Estimates, from a fitted model

For each compound: ML-estimated band-gap energy [eV]; ML-estimated heat of formation [eV per atom]; ML-estimated thermal conductivity [W/(m K)]
Sr₃YNb₃O₁₂ | 4.20, -3.3, 1.15
K2MoS3O | 2.47, -1.3, 1.21
NaPrTa₂Ti₁₀S₂₂ | 0.15, -1.6, 1.21
Sn0.83Al0.17O2 | 4.13, -2.1, 22.9
RbYb(SeO₃)₂ | 3.42, -2.0, 1.93
InAlS2Se | 2.72, -1.0, 1.28
NaDySiO₄ | 6.37, -3.3, 2.62
Ga₀.₇₉Cu₁.₂₁Se₂.₆₅ | 0.96, -0.44, 4.45
Sn₂WS₄ | 1.35, -0.53, 1.46
CdAg₆Sb₂Te₇ | 0.75, -0.15, 0.279
V1.8As0.2O5 | 2.12, -2.3, 2.95
Y₂GeSeO₄ | 2.93, -2.9, 2.45
TiS₁.₉₂Se₀.₀₈ | 0.63, -1.4, 4.18
Ba₆CuO₁₂Ru₂ | 0.90, -2.3, 1.49
RbTaP₂S₆ | 2.11, -0.79, 1.06
FeBV₂H₅NO₉ | 2.04, -1.7, 1.88
Sr₀.₄Al₁.₆O₃ | 6.27, -3.5, 4.96
Nd₄BeSi₂Te₁₁ | 0.95, -1.1, 0.74
Ti0.01Zr0.99TaN3 | 1.68, -1.5, 6.4
Rb₂TeCl₅.₉₇Br₀.₀₃ | 2.49, -1.4, 0.58
Al₂BaS₄ | 5.01, -1.8, 1.95
LiNiBO₂.₄S₀.₆ | 2.87, -1.9, 4.63
BaY2Co0.36Ni0.64O5 | 2.28, -3.1, 2.05
GaSb0.12As0.88 | 1.09, -0.38, 12.7
Ba0.19Be0.81Se | 3.36, -1.2, 3.71
GeSe₁₀Bi₆ | 0.44, -0.31, 0.73
Cd0.81Mg0.19Te (space group F-43m) | 1.83, -0.60, 2.00
Rb5ZnSbS6 | 2.73, -1.1, 0.64
CeSBr | 2.54, -2.4, 1.24
AgNaO₄ | 2.03, -0.54, 2.75
LiMg0.5Fe0.5P | 0.84, -0.69, 3.84
In₂Sb₃Te₇Br | 0.74, -0.29, 0.485